Learned estimates of DFT results for possibly hypothetical materials (not first-principles results):

With an ML model of a learned potential, we obtain for a-SiAsSe (atomic ratio Si:As:Se = 2:13:85) a mass density of 4.07 g/cm³.
With an ML model of a learned potential, we obtain for a-GeSbTe (atomic ratio Ge:Sb:Te = 35:8:57) a mass density of 5.62 g/cm³.
Calculations on amorphous As10Si7Se83 with an ML model of a learned potential yield a mass density of 3.91 g/cm³.
Calculations on a-Si–Y–Ta–O–N (24.5 at.% Si, 6 at.% Y, 5 at.% Ta, 52.9 at.% O and 11.6 at.% N) with an ML model of a learned potential yield a mass density of 3.72 g/cm³.
Calculations on amorphous Ta43Y33Si24 oxynitride with 20% N with an ML model of a learned potential yield a mass density of 5.96 g/cm³.
Calculations on a-SiAsSeS (atomic ratio Si:As:Se:S = 25:8:34:33) with an ML model of a learned potential yield a mass density of 2.57 g/cm³.
With an ML model of a learned potential, we obtain for a-GaTeS (atomic ratio Ga:Te:S = 9:71:20) a mass density of 5.23 g/cm³.
With an ML model of a learned potential, we obtain for a-Si–Y–O–N (25.4 at.% Si, 12 at.% Y, 50.1 at.% O and 12.5 at.% N) a mass density of 3.44 g/cm³.